Worth remembering: InNZr₂ has an ML-estimated linear thermal expansion coefficient of 8.9 10⁻⁶ K⁻¹.
Worth remembering: As2Ba2Mg2S has an ML-estimated linear thermal expansion coefficient of 15.1 10⁻⁶ K⁻¹.
Worth remembering: AlH₈KN₄ has an ML-estimated linear thermal expansion coefficient of 25.7 10⁻⁶ K⁻¹.